Neural-network predictions for known or invented materials (not first-principles results).

When LaTi15Ge3C in P-6m2 is calculated with ML-r2SCAN meta-GGA, the interband ε2 at 1 eV is 42.4. When hexagonal HfVCGa in P-6m2, #187 is calculated with ML-r2SCAN meta-GGA, the interband ε2 at 1 eV is 34.6. We ran ML-r2SCAN meta-GGA on tetragonal Pd4AgZn15 in P4/mmm, #123 and found that its interband ε2 at 1 eV is 10.9. When rhombohedral Ca2Rh3Al5 in R32, #155 is calculated with ML-r2SCAN meta-GGA, the interband ε2 at 1 eV is 37.4.